Estimated by a model fitted to DFT

orthorhombic RuSb₂ (010) with an orthorhombic SrGa₂Te₄ (110) overlayer by ML-r²SCAN+rVV10 → work of separation (WoS) 0.9 J/m^2
trigonal SrMg₂As₂ (10-11) with a fcc Cu (111) overlayer by ML-r²SCAN+rVV10 (remark: this method failed a lab check: work of separation) → work of separation (WoS) 1.2 J/m^2
rhombohedral PtTe (0001) with a hexagonal Co (10-11) overlayer by ML-r²SCAN+rVV10 → work of separation (WoS) 1.9 J/m^2
F-43m BeSe(100) on P2/c ScNbO4(110) by ML-r²SCAN+rVV10 → work of separation (WoS) 1.4 J/m^2
tetragonal CuInSe₂ (103) with a tetragonal TiSb₂ (101) overlayer by ML-r²SCAN+rVV10 (remark: this method failed a lab check: work of separation) → work of separation (WoS) 1.4 J/m^2
rhombohedral KBrO₃ (11-20) with a cubic NaF (100) overlayer by ML-r²SCAN+rVV10 → work of separation (WoS) 0.3 J/m^2
perovskite KMgH₃ (100) with a L12 ScRh₃ (110) overlayer by ML-r²SCAN+rVV10 (remark: this method failed a lab check: work of separation) → work of separation (WoS) 1 J/m^2
tetragonal AgGaS₂ (101) with a rhombohedral InF₃ (0001) overlayer by ML-r²SCAN+rVV10 → work of separation (WoS) 0.4 J/m^2
P21/m ZrTe3(001) on Ia-3 Sc2O3(110) by ML-r²SCAN+rVV10 (remark: this method failed a lab check: work of separation) → work of separation (WoS) 0.5 J/m^2
orthorhombic LaInO₃ (110) with an orthorhombic OsP₂ (001) overlayer by ML-r²SCAN+rVV10 → work of separation (WoS) 2 J/m^2
hexagonal WB₂ (0001) with an orthorhombic Mo₂C (010) overlayer by ML-r²SCAN+rVV10 → work of separation (WoS) 5.6 J/m^2
CaFe2O4-type SrIn₂O₄ (001) with a fcc Pt (100) overlayer by ML-r²SCAN+rVV10 (remark: this method failed a lab check: work of separation) → work of separation (WoS) 1.9 J/m^2
β-NaFeO2-type LiGaO₂ (010) covered by Tl (0001) by ML-r²SCAN+rVV10 (remark: this method failed a lab check: a work of adhesion's change between two substrates) → interfacial cleavage energy 0.6 J/m^2
cubic ScSe (100) with a hexagonal ZrNi₃ (0001) overlayer by ML-r²SCAN+rVV10 → work of separation (WoS) 2 J/m^2
Re(0001) on NaCl(110) (rock salt structure) by ML-r²SCAN+rVV10 (remark: this method failed a lab check: a work of adhesion's change between two substrates) → interfacial cleavage energy 0.5 J/m^2
rock-salt KF (100) with a tetragonal Nb₃Si₂ (111) overlayer by ML-r²SCAN+rVV10 (remark: this method failed a lab check: work of separation) → work of separation (WoS) 0.6 J/m^2